Estimates for ideal, clean interfaces

* orthorhombic Ti6Ge5(010)/orthorhombic Pd3Te2(010) junction: surrogate r2SCAN+rVV10 work of separation 2.65 J/m²
* antiperovskite Ti3InN(100)/cubic NiAl(111) junction: surrogate r2SCAN+rVV10 work of separation 3.44 J/m²
* L21 Co2FeAl(110)/rock-salt KI(110) junction: surrogate r2SCAN+rVV10 (remark: this method failed a lab check: work of separation) work of separation 0.58 J/m²
* Im-3m Nb(110) on P6222 TaGe2(0001): surrogate r2SCAN+rVV10 work of separation 4.18 J/m²